Estimates, from a fitted model

# ML-estimated band gap [electronvolts]
V₀.₉₅Nb₀.₀₅O₀.₈₉N, 1.44
OSTi, 1.18
Na₀.₈₅K₀.₁₅HF₂ (space group I4/mcm, tetragonal), 10.29
CsSmCd₀.₇Zn₀.₃Te₃, 1.73
As₂Na₂Pt₆S₂₅Y₆, 1.55
Sc₂ZnSe₁.₄₅S₂.₅₅ (space group Fd-3m, cubic), 1.77
Ca₃AlSb₃ (calcium aluminum antimonide), 0.92
Ca₀.₇Ba₀.₃Se (calcium barium selenide), 3.65